Estimates from a network trained on simulations for materials that may not exist

When OsAs<sub>2</sub>Se (112) (P2<sub>1</sub>/c, No. 14) is calculated with ML-r2SCAN+D4, the WF is 4.93 eV.
We ran ML-r2SCAN on Ho<sub>2</sub>LiSi<sub>3</sub> (P6<sub>3</sub>/mmc, No. 194) and found that its electrical resistivity at 300 K is 32.7 μΩ·cm.